This document contains no calculations or measurements, only machine-learned estimates of what each named method would give. Some random noise has been added.

The ML-r2SCAN prediction for the segregation energy (dopant energy at the best interface site minus that inside the semiconductor) of a substitutional Ga atom at the buried interface of HfGe (FeB type)-covered Si(110) (remark: an idealized interface) is -1.18 eV.
Question: For a single Zn atom replacing Si at the interface that Si(110) forms with RhSi (remark: an idealized interface), what is the interfacial segregation energy in ML-r2SCAN? Answer: about -2.2 eV.
The table lists the ML-r2SCAN dopant segregation energy (positive if the dopant prefers the semiconductor interior to every interface site) for the CuAl/Si(001) heterointerface hosting substitutional Sb on the Si site (remark: an idealized interface) as -0.9 eV.
The entry for a single Cr interstitial located at the Si(001)/La boundary (remark: an idealized interface) records the ML-r2SCAN bulk-to-interface segregation energy as about -1.7 eV.
Q: What is the ML-r2SCAN minimum segregation energy (interface minus semiconductor interior, at the most favourable site) for the amorphous TiO2/Si(001) interface with the Ru_i defect (remark: an idealized interface; a learned potential made the glass)? A: -0.9 eV.
